Calculated results with some random noise added

[approximate HSE06] monoclinic HfO2, C on O's site next to Y on Hf's site: binding energy (positive if they attract) (C_O(-2) + Y_Hf(-1) → C_O–Y_Hf(-3)) = -0.76 eV